| formula | method | remark | estimated Tauc gap [eV] |
|---|---|---|---|
| non-crystalline Sn57As8Te5Se30 | ML-r2SCAN with HSE06's shift | a learned potential made the glass; this method failed a lab check | 0.3 |
| amorphous Hf63La26Co11 oxynitride with 34% N | ML-r2SCAN with HSE06's shift | a learned potential made the glass; this method failed a lab check | 3.4 |
| amorphous Ca47Cu31Nb22 oxide | ML-r2SCAN with HSE06's shift | a learned potential made the glass; this method failed a lab check | 4.1 |
| amorphous Zr52Fe26Nb19Ge3 oxide | ML-r2SCAN with HSE06's shift | a learned potential made the glass; this method failed a lab check | 4.2 |
| non-crystalline (TeO2)0.883(In2O3)0.117 | ML-r2SCAN with HSE06's shift | a learned potential made the glass; this method failed a lab check | 3.6 |
| non-crystalline Pb20Sn14Ge29Se37 | ML-r2SCAN with HSE06's shift | a learned potential made the glass; this method failed a lab check | 0.6 |
| amorphous Fe78Ge12W10 oxide | ML-r2SCAN with HSE06's shift | a learned potential made the glass; this method failed a lab check | 4.0 |
| amorphous Mg52Hf31Pd17 oxide | ML-r2SCAN with HSE06's shift | a learned potential made the glass; this method failed a lab check | 3.9 |
| amorphous Si49Ti41B10 oxide | ML-r2SCAN with HSE06's shift | a learned potential made the glass; this method failed a lab check | 4.6 |
| non-crystalline Sb40Se29S31 | ML-r2SCAN with HSE06's shift | a learned potential made the glass; this method failed a lab check | 1.5 |
| non-crystalline Sb48Te46Se6 | ML-r2SCAN with HSE06's shift | a learned potential made the glass; this method failed a lab check | 0.6 |
| non-crystalline Ta0.41La0.36Zr0.23O1.12N0.603 | ML-r2SCAN with HSE06's shift | a learned potential made the glass; this method failed a lab check | 3.5 |